Machine-learning estimates, not calculations

Formula & Space group & Case & Method & Remark & Result \\
\hline
alpha-quartz silicon(IV) oxide & P3221 & pair made of the beryllium interstitial and the fluorine interstitial (Be_i–F_i) & estimated HSE & shallow levels aren't counted & (+/-) CTL above the VBM 6.21 eV \\
monoclinic zirconium(IV) oxide & P21/c & pair made of an aluminum-for-zirconium substitution and the sodium interstitial (Al_Zr–Na_i) & ML-estimated HSE & shallow levels aren't counted & (+/0) CTL above the VBM 0.7 eV \\
4H-carborundum & - & pair made of a nitrogen-for-carbon substitution and a zinc-for-carbon substitution (NC–ZnC) & ML-predicted HSE & shallow levels aren't counted & (0/-) CTL above the VBM 1.36 eV \\
diamond cubic elemental silicon & Fd-3m & pair made of substitutional tellurium and the copper interstitial (Te_Si–Cu_i) & ML-predicted HSE & shallow levels aren't counted & (2+/+) CTL above the VBM 0.32 eV \\
monoclinic hafnium(IV) oxide & - & pair made of a sodium-for-hafnium substitution and the nitrogen interstitial (Na_Hf–N_i) & ML-predicted HSE & shallow levels aren't counted & (2-/4-) CTL above the VBM 3.6 eV \\
monoclinic ordered Hf0.5Zr0.5O2 & Pc & pair made of a tantalum-for-hafnium substitution and the fluorine interstitial (Ta_Hf–F_i), an ordered alloy & estimated HSE & shallow levels aren't counted & (0/-) CTL above the VBM 4.74 eV \\
theta-aluminum(III) oxide & - & pair made of a cadmium-for-aluminum substitution and the nickel interstitial (Cd_Al–Ni_i) & surrogate HSE & shallow levels aren't counted & (+/0) CTL above the VBM 2.81 eV \\
bixbyite In2O3 & Ia-3 & Ta on In's site next to interstitial O & ML-estimated HSE & shallow levels aren't counted & (2+/0) CTL above the VBM 1.64 eV \\
wurtzite gallium mononitride & - & pair made of a fluorine-for-nitrogen substitution and the beryllium interstitial (F_N–Be_i) & ML-estimated HSE & shallow levels aren't counted & (2+/0) CTL above the VBM 2.94 eV \\